- a-SiO2 covered by AlPb: ML-DFT (r2SCAN) (remark: a learned potential made the glass; this method failed a lab check) effective gate work function φ_m,eff 3.98 eV